Estimates from a network trained on simulations for possibly hypothetical materials (not calculations).

[an ML model of a learned potential] melt-quenched amorphous Si–Sb–S (50 at.% Si, 13 at.% Sb and 37 at.% S): density ρ = 2.87 g cm⁻³
[ML-DFT (r2SCAN)] melt-quenched amorphous Ge–Te–Se (8 at.% Ge, 53 at.% Te and 39 at.% Se) (remark: a learned potential made the glass): static relative permittivity ε_r = 23.1
[ML-DFT (r2SCAN)] Ce2Zr2Sn (space group Cmmm, orthorhombic): bulk elastic modulus = 62 GPa
[ML-DFT (r2SCAN)] Y9Ga6Cu8Sn4 (space group R3m, rhombohedral), (11-20) surface: surface energy σ = 1.37 J m-2